Machine-learning estimates, not calculations

tetragonal Nb₅Si₃(110) with a rock-salt InTe(110) overlayer by ML-r2SCAN+rVV10 → ideal work of separation 2.51 J/m²
tetragonal Sr₃Ti₂O₇(001) with a tetragonal Zr₃Te(110) overlayer by ML-r2SCAN+rVV10 (remark: this method failed a lab check: work of separation) → ideal work of separation 2.1 J/m²
tetragonal Co₂B(110) with a hexagonal LaGa₂(10-11) overlayer by ML-r2SCAN+rVV10 → ideal work of separation 3.32 J/m²
orthorhombic PbBi₂S₄(001) with a cubic NaBr(110) overlayer by ML-r2SCAN+rVV10 → ideal work of separation 0.36 J/m²
Pb(001) coating on GaPO₄(01−12) (berlinite structure) by ML-r2SCAN+rVV10 (remark: this method failed a lab check: a work of adhesion's change between two substrates) → ideal work of separation 0.33 J/m²
tetragonal Y₂BiO₂(001) with a D03 LaMg₃(111) overlayer by ML-r2SCAN+rVV10 → ideal work of separation 2.32 J/m²
orthorhombic Ca₂Si(100) with a rhombohedral Fe₂O₃(0001) overlayer by ML-r2SCAN+rVV10 → ideal work of separation 3.21 J/m²
B2 HoMg(100) with a B2 TiRe(111) overlayer by ML-r2SCAN+rVV10 → ideal work of separation 3.62 J/m²
Im-3m Fe(110) on F-43m ZnS(110) by ML-r2SCAN+rVV10 (remark: this method failed a lab check: work of separation) → ideal work of separation 1.74 J/m²
fcc Rh(110) with a hexagonal NdGa₂(0001) overlayer by ML-r2SCAN+rVV10 → ideal work of separation 4.49 J/m²
α-Al(100) with a cubic YPd₃(111) overlayer by ML-r2SCAN+rVV10 → ideal work of separation 3.11 J/m²
C-type Lu₂O₃(110) with a cubic RbI(110) overlayer by ML-r2SCAN+rVV10 → ideal work of separation 0.53 J/m²
hexagonal MgB₂(10-11) with a WC-type MoP(10-11) overlayer by ML-r2SCAN+rVV10 → ideal work of separation 2.99 J/m²
orthorhombic CaTiO₃(010) with an α-Th(100) overlayer by ML-r2SCAN+rVV10 (remark: this method failed a lab check: work of separation) → ideal work of separation 2.31 J/m²
Pd(001) coating on Si-ended RuSi(111) (caesium chloride structure) by ML-r2SCAN+rVV10 (remark: this method has passed no lab check, and failed one on pairs that react) → ideal work of separation 4.29 J/m²
L10 MnPt(101) with a tetragonal MnAl(001) overlayer by ML-r2SCAN+rVV10 → ideal work of separation 3.7 J/m²
trigonal CaCd₂Sb₂(0001) with a L21 Co₂MnSn(111) overlayer by ML-r2SCAN+rVV10 (remark: this method failed a lab check: work of separation) → ideal work of separation 2.09 J/m²
cubic Xe(111) with an orthorhombic Ca₃SiO(110) overlayer by ML-r2SCAN+rVV10 → ideal work of separation 0.16 J/m²
hexagonal LaSeF(10-10) with a tetragonal PbF₄(001) overlayer by ML-r2SCAN+rVV10 → ideal work of separation 1.32 J/m²
NiAl(110) coating on Al₂SiO₅(001) (andalusite structure) by ML-r2SCAN+rVV10 (remark: this method failed a lab check: a work of adhesion's change between two substrates) → ideal work of separation 1.06 J/m²
orthorhombic PbBr₂(001) with a rhombohedral RbLuSe₂(10-14) overlayer by ML-r2SCAN+rVV10 → ideal work of separation 0.43 J/m²
cubic HfN(100) with a bcc Li(100) overlayer by ML-r2SCAN+rVV10 → ideal work of separation 1.53 J/m²
γ-AgI(111)B with a kagome CoSn(0001) overlayer by ML-r2SCAN+rVV10 (remark: this method failed a lab check: work of separation) → ideal work of separation 1.26 J/m²
P-62m Pd2Ge(10-10) on Pn-3m SiC2N4(100) by ML-r2SCAN+rVV10 (remark: this method failed a lab check: work of separation) → ideal work of separation 1.43 J/m²